Estimated by a model fitted to DFT

According to surrogate r2SCAN+rVV10, the Y(0001)/δ-MoN-structured MoN(0001) interface (remark: this method has passed no lab check, and failed one on pairs that react) has a work of separation of 4.48 J/m².
At the surrogate r2SCAN+rVV10 level, orthorhombic CaH₂(001) grown on rock-salt MgO(100) shows a work of separation of 0.73 J/m².
According to surrogate r2SCAN+rVV10, the Pt₃Sn(111)/Al-terminated 211 MAX-structured Nb₂AlC(0001) interface (remark: this method has passed no lab check, and failed one on pairs that react) has a work of separation of 3.96 J/m².
At the surrogate r2SCAN+rVV10 level, the Nb(110)/C49-structured ZrSi₂(001) interface (remark: this method has passed no lab check, and failed one on pairs that react) shows a work of separation of 3.58 J/m².
At the surrogate r2SCAN+rVV10 level, cubic Mg₃NF₃(100) grown on rock-salt NiO(100) shows a work of separation of 2.25 J/m².
According to surrogate r2SCAN+rVV10, Fd-3m TiW(100) [bcc (100)] on Fm-3m Li3Sb(100) (remark: this method failed a lab check: work of separation) has a work of separation of 1.56 J/m².
At the surrogate r2SCAN+rVV10 level, L12 Ni₃Si(111) grown on bcc Li(111) shows a work of separation of 2.21 J/m².
According to surrogate r2SCAN+rVV10, rhombohedral PdCoO₂(01-12) grown on rhombohedral ScCl₃(0001) (remark: this method failed a lab check: work of separation) has a work of separation of 0.37 J/m².
According to surrogate r2SCAN+rVV10, tetragonal W₅Si₃(110) grown on tetragonal HfH₂(112) has a work of separation of 3.27 J/m².
At the surrogate r2SCAN+rVV10 level, α-V₃S(100) grown on MoSi2-type TaNi₂(001) shows a work of separation of 4.15 J/m².
According to surrogate r2SCAN+rVV10, orthorhombic ScAlN₂(110) [wurtzite (10-10)] grown on cubic Tl₂PtCl₆(110) has a work of separation of 0.73 J/m².
According to surrogate r2SCAN+rVV10, Fm-3m ZrB12(100) on Pm-3m Cu3Au(100) has a work of separation of 3.78 J/m².
According to surrogate r2SCAN+rVV10, TaN(10-11) (P-62m) grown on tetragonal CoSn₂(100) has a work of separation of 1.68 J/m².
At the surrogate r2SCAN+rVV10 level, the Sr(111)/scheelite-structured CaMoO₄(112) interface (remark: this method failed a lab check: a work of adhesion's change between two substrates) shows a work of separation of 1.22 J/m².
According to surrogate r2SCAN+rVV10, rhombohedral NaYS₂(10-14) grown on orthorhombic Sr₂Ta₂O₇(010) has a work of separation of 0.87 J/m².
According to surrogate r2SCAN+rVV10, rhombohedral MgAl₂Se₄(0001) grown on orthorhombic AgCuS(100) has a work of separation of 0.25 J/m².
According to surrogate r2SCAN+rVV10, MoSi2-type TaNi₂(001) grown on hexagonal TaB₂(10-11) has a work of separation of 4.14 J/m².
According to surrogate r2SCAN+rVV10, P21/c MoO2(10-1) on P-421c Pd4S(110) has a work of separation of 1.58 J/m².
At the surrogate r2SCAN+rVV10 level, WC-type ZrTe(11-20) grown on anti-ThCr2Si2-type Gd₂BiO₂(001) shows a work of separation of 1.79 J/m².
According to surrogate r2SCAN+rVV10, rock-salt InTe(111) grown on rhombohedral Bi₄Te₃(10-14) (remark: this method failed a lab check: work of separation) has a work of separation of 0.8 J/m².
At the surrogate r2SCAN+rVV10 level, hexagonal WSe₂(0001) grown on cubic LiBr(100) shows a work of separation of 0.27 J/m².
At the surrogate r2SCAN+rVV10 level, Cmcm Pd3S(111) on I4/m Ti5Te4(110) shows a work of separation of 1.79 J/m².
According to surrogate r2SCAN+rVV10, hexagonal Pt₂Si₃(0001) grown on monoclinic Ni₅Ge₃(100) has a work of separation of 3.35 J/m².
According to surrogate r2SCAN+rVV10, β-Ta₂N(11-2-1) grown on TaN(11-20) (P-62m) has a work of separation of 4.05 J/m².
According to surrogate r2SCAN+rVV10, monoclinic TiO(20-1) grown on tetragonal MgH₂(110) (remark: this method failed a lab check: work of separation) has a work of separation of 1.05 J/m².
At the surrogate r2SCAN+rVV10 level, tetragonal HfO₂(101) grown on rhombohedral NaRhO₂(0001) shows a work of separation of 0.76 J/m².
According to surrogate r2SCAN+rVV10, cubic Yb(100) grown on trigonal Tm₂O₂S(0001) (remark: this method failed a lab check: work of separation) has a work of separation of 1.78 J/m².
At the surrogate r2SCAN+rVV10 level, rhombohedral ZnGeO₃(0001) grown on α-SeO₂(100) shows a work of separation of 0.43 J/m².
At the surrogate r2SCAN+rVV10 level, P63/mmc Cr2AlC(10-10) on I4/mmm Ba2ZnN2(110) (remark: this method failed a lab check: work of separation) shows a work of separation of 1.55 J/m².
At the surrogate r2SCAN+rVV10 level, Fm-3m PbSe(100) on P4/nmm BaZrN2(001) shows a work of separation of 0.87 J/m².
According to surrogate r2SCAN+rVV10, cubic BP(111)B grown on rhombohedral KPrO₂(0001) has a work of separation of 0.69 J/m².
According to surrogate r2SCAN+rVV10, orthorhombic LaRh(010) grown on bcc W(100) has a work of separation of 3.17 J/m².